Machine-learning estimates, not calculations

Fm-3m Cu(111) on Pna21 CdP2(100) by ML-predicted r2SCAN+rVV10 (remark: this method failed a lab check: work of separation) → W_sep 1.46 J/m²
NbC(100) [Fm-3m] deposited on ZrB12(110) [Fm-3m] by ML-predicted r2SCAN+rVV10 → W_sep 2.83 J/m²
RhTe(10-10) [P6_3/mmc] deposited on ZrIr3(110) [Pm-3m] by ML-predicted r2SCAN+rVV10 → W_sep 2.91 J/m²
Cmcm BaPd(010) on Fm-3m Co2MnAl(100) by ML-predicted r2SCAN+rVV10 → W_sep 1.76 J/m²
CuGaO2(01-12) [R-3m] deposited on Zn2SnO4(001) [Imma] [spinel (100)] by ML-predicted r2SCAN+rVV10 → W_sep 1.79 J/m²
Ba2Nb5O9(001) [P4/mmm] deposited on NdCd(100) [Pm-3m] by ML-predicted r2SCAN+rVV10 → W_sep 1.93 J/m²
NaLuS2(0001) [R-3m] deposited on AgCl(100) [Fm-3m] by ML-predicted r2SCAN+rVV10 → W_sep 0.74 J/m²
I4/mmm VNi3(112) on P4/mmm TaRu(110) by ML-predicted r2SCAN+rVV10 → W_sep 5.33 J/m²
P4/mcc NbTe4(111) on Cmcm InI(001) by ML-predicted r2SCAN+rVV10 (remark: this method failed a lab check: work of separation) → W_sep 0.33 J/m²
IrGe(011) [Pnma] deposited on TlBr(100) [Pm-3m] by ML-predicted r2SCAN+rVV10 (remark: this method failed a lab check: work of separation) → W_sep 0.7 J/m²
CuAl(001) [C2/m] deposited on CrB(010) [Cmcm] by ML-predicted r2SCAN+rVV10 → W_sep 4.93 J/m²
KAgO(101) [I4/mmm] deposited on SnWO4(010) [Pnna] by ML-predicted r2SCAN+rVV10 → W_sep 0.84 J/m²
Au(100) [Fm-3m] deposited on Ba3Nb2O8(0001) [R-3m] by ML-predicted r2SCAN+rVV10 (remark: this method failed a lab check: work of separation) → W_sep 0.44 J/m²
Fe(110) [Im-3m] deposited on NdPt2(100) [Fd-3m] by ML-predicted r2SCAN+rVV10 → W_sep 3.54 J/m²
Pnma ThSe2(001) on P63/mmc WSe2(0001) by ML-predicted r2SCAN+rVV10 → W_sep 0.37 J/m²
PrH2(110) [Fm-3m] deposited on GaAs(110) [F-43m] by ML-predicted r2SCAN+rVV10 (remark: this method failed a lab check: work of separation) → W_sep 1.69 J/m²
Fm-3m Xe(110) on Fm-3m SnF3(110) by ML-predicted r2SCAN+rVV10 → W_sep 0.2 J/m²
LiTa3O8(010) [C2/c] deposited on InNbO4(010) [P2/c] by ML-predicted r2SCAN+rVV10 → W_sep 1.76 J/m²
Fm-3m Al(111) on R-3c Al2O3(11-23) by ML-predicted r2SCAN+rVV10 (remark: this method failed a lab check: work of separation) → W_sep 1.47 J/m²
interface between Cd(0001) and Ni2Si(100) by ML-predicted r2SCAN+rVV10 (remark: this method has passed no lab check, and failed one on pairs that react) → W_sep 1.97 J/m²
Ba2Bi2O5(100) [P2_1/c] deposited on AgCl(100) [Fm-3m] by ML-predicted r2SCAN+rVV10 → W_sep 0.58 J/m²
TbMg(111) [Pm-3m] deposited on Co(111) [Fm-3m] by ML-predicted r2SCAN+rVV10 → W_sep 2.98 J/m²
Ag(110) [Fm-3m] deposited on Cs2SnCl6(100) [Fm-3m] by ML-predicted r2SCAN+rVV10 (remark: this method failed a lab check: work of separation) → W_sep 0.27 J/m²
BaMoO3(100) [Pm-3m] deposited on LaPt2(100) [Fd-3m] by ML-predicted r2SCAN+rVV10 → W_sep 3.22 J/m²